Estimated by a model fitted to DFT

Task: estimate the ML-estimated r2SCAN result for Te migration by the vacancy mechanism in HfO2 (space group P21/c) (monoclinic, on O's site, paired with a vacancy of O, charge 0).
Answer: migration barrier 3.32 eV